Estimated by a model fitted to DFT

According to ML-HSE06, a single Mg atom replacing Hf directly beside one Si atom in place of a host Zr atom in HfZrO4 [Pc] (an ordered alloy) has a binding energy (positive if they attract) (Mg_Hf(-2) + Si_Zr(0) → Mg_Hf–Si_Zr(-2)) of 0.46 eV.